Estimates, from a fitted model

Table. ML-estimated volume per atom V₀ [Å³].
Cr₂Rb₁₄As₈O = 34.0
CsCuAs3H8S13 = 19.85
LaV3C15O9F15 = 14.75
Zn₁₂Zr = 15.26
Te₆H₅SN₂OF₃ = 17.63
EuGe₀.₂₅Sn₀.₇₅Au = 24.5
PbP₅ = 21.9
FeMg = 16.09